Estimated by a model fitted to DFT

monoclinic HfO2, extra, interstitial F atom beside an extra, interstitial Co atom | surrogate HSE06 | equilibrium binding energy at the conduction band's bottom 0.21 eV